Neural-network predictions for possibly hypothetical materials (not first-principles results)

[ML-r²SCAN] trigonal La3Hf5Ta2C8N in P3, #143: predicted band-gap energy = 0.0 eV